Estimates, from a fitted model

# ML-estimated refractive index; ML-estimated incompressibility [GPa]; ML-estimated Debye temperature θ_D [K]; ML-estimated volume per atom [Å³/atom]
Zr$_{0.84}$Sc$_{0.16}$O$_{1.9009}$ 2.18 184 580 11.6
BaCaSn$_{2}$O$_{6}$ 2.00 162 520 13.2
FeKTe$_{2}$O$_{6}$ 2.02 43.7 280 15.6
V$_{2}$H$_{8}$Se$_{3}$N$_{2}$O$_{12}$ 1.83 32.2 340 10.5
Pb$_{0.9}$Cd$_{0.1}$F$_{2}$ (space group Fm$\bar{3}$m, No. 225) 1.78 60 210 16.8
Rb0.94Cs0.06F 1.40 27.6 220 23
Mn$_{0.97}$Mg$_{0.014}$Fe$_{0.006}$Tl$_{0.004}$Ca$_{0.006}$CO$_{3}$ 1.77 111 520 10.4
FeCl (space group I4/mmm) 2.02 33.3 220 19.2